Machine-learning estimates for real and hypothetical materials.

ML-r²SCAN run on Ir7Ni11Zn8Y in #50 finished: smallest principal value of unscreened ħω_p = 2.52 eV
ML-r2SCAN+rVV10 shifted to the HSE06 gap run on ZnTmCsSe3 in #15 finished: optical constant n at 589 nm = 2.41